formula, space group, theory, enthalpy of formation [eV per atom]
CoPd2Pt10Rh, R3, ML-DFT (r2SCAN), -0.03